| crystal | symmetry | theory | DOS(EF) [per eV per atom] |
|---|---|---|---|
| CuHfIr | Cmcm | ML-DFT-r2SCAN | 0.55 |
| CoFe₄Nb₂Zr | R3m | ML-DFT-r2SCAN | 0.8 |
| ordered Sn₀.₅Ge₀.₅Bi₂Pt₂ | I-42d | ML-DFT-r2SCAN | 0.35 |
| Au₂La₂S₃ | R-3m | ML-r2SCAN+rVV10 | 0.32 |